Calculated results with some random noise added

{"formula": "rhombohedral aluminum oxide", "sg": "R-3c, #167", "case": "In_i diffusion, corundum, +3 charge state", "xc": "approximate r2SCAN", "E_m (3D) [eV]": 3.22}
{"formula": "hexagonal boron nitride", "sg": "P6_3/mmc, #194", "case": "migration of the P_N–Vac_N pair, hexagonal, +1 charge state", "xc": "approximate HSE06", "energy barrier for migration within the (0 0 1) plane [eV]": 4.69}
{"formula": "ZrO2", "sg": "P21/c", "case": "Al migration by the vacancy mechanism, monoclinic, on Zr's site, paired with a vacancy of Zr, charge -5", "xc": "approximate r2SCAN", "remark": "The guest and the vacancy have formal charges of one sign, so they may repel, and be kept together only by the definition", "migration barrier height along [0 0 1] [eV]": 1.78}
{"formula": "GeO2", "sg": "P42/mnm", "case": "Zn migration by the interstitial mechanism, rutile, charge +2", "xc": "approximate HSE06", "migration barrier height along [0 0 1] [eV]": 0.34}
{"formula": "hexagonal tungsten diselenide", "sg": "P6_3/mmc, #194", "case": "interstitial vanadium diffusion, bulk 2H, +2 charge state, unpaired electrons: 3", "xc": "approximate HSE06", "remark": "r2SCAN's barrier changed by -0.15 eV from the smaller supercell to the larger, so it may not be converged in the cell's size; In r2SCAN, at the lowest form or the saddle, the supercell's whole layers have slid past each other by 0.3 Å, which one atom in a real crystal can't cause, so the real barrier may differ", "energy barrier for migration within the (0 0 1) plane [eV]": 1.37}
{"formula": "LaAlO3", "sg": "R-3c", "case": "Co migration by the interstitial mechanism, rhombohedral, charge +1", "xc": "approximate r2SCAN", "remark": "At the highest saddle the closed shell isn't the lowest electronic state; If the spin changes on the way, to 2 unpaired electrons, the barrier in r2SCAN could be as low as 1.99 eV; If the spin changes on the way, to 2 unpaired electrons, the barrier in HSE06 could be as low as 1.74 eV", "migration barrier height along [1 2 -1] [eV]": 3.11}
{"formula": "hexagonal titanium", "sg": "P6_3/mmc, #194", "case": "migration of the Pd_Ti–Vac_Ti pair, hcp", "xc": "approximate r2SCAN", "energy barrier for migration within the (0 0 1) plane [eV]": 0.76}
{"formula": "cubic carbon", "sg": "Fd-3m, #227", "case": "Ca_i diffusion, diamond-cubic, +2 charge state, unpaired electrons: 2", "xc": "approximate r2SCAN", "remark": "In r2SCAN a form with the displaced host atom further from the guest, or the host further rearranged, lies up to 0.6 eV below the lowest compact form; If the spin changes on the way, to 0 unpaired electrons, the barrier in r2SCAN could be as low as 2.29 eV, or lower if opposite spins part; If the spin changes on the way, to 0 unpaired electrons, the barrier in HSE06 could be as low as 2.50 eV, or lower if opposite spins part", "E_m (3D) [eV]": 2.85}
{"formula": "cubic indium(III) oxide", "sg": "Ia-3, #206", "case": "migration of the Fe_In–Vac_In pair, bixbyite, -3 charge state, unpaired electrons: 5", "xc": "approximate r2SCAN", "E_m (3D) [eV]": 2.02}
{"formula": "ruthenium metal", "case": "migration of the Zr_Ru–Vac_Ru pair", "xc": "approximate r2SCAN", "E_m (3D) [eV]": 2.46}
{"formula": "tetragonal titania", "sg": "I4_1/amd, #141", "case": "Br_i diffusion, anatase, +1 charge state", "xc": "approximate HSE06", "E_m (3D) [eV]": 0.76}
{"formula": "cubic nickel disilicide", "sg": "Fm-3m, #225", "case": "migration of the Ge_Si–Vac_Si pair, fluorite-type", "xc": "approximate r2SCAN", "E_m (3D) [eV]": 1.68}
{"formula": "aluminum nitride", "case": "Zn_i diffusion, +2 charge state", "xc": "approximate HSE06", "energy barrier for migration within the (0 0 1) plane [eV]": 0.82}
{"formula": "tetragonal STO", "sg": "I4/mcm, #140", "case": "Ag_i diffusion, tetragonal, +1 charge state", "xc": "approximate HSE06", "E_m (3D) [eV]": 1.44}
{"formula": "titanium mononitride", "case": "migration of the Zr_Ti–Vac_Ti pair", "xc": "approximate r2SCAN", "E_m (3D) [eV]": 4.61}
{"formula": "cubic yttrium aluminum garnet", "sg": "Ia-3d, #230", "case": "Cu_i diffusion, garnet, +1 charge state", "xc": "approximate r2SCAN", "E_m (3D) [eV]": 0.47}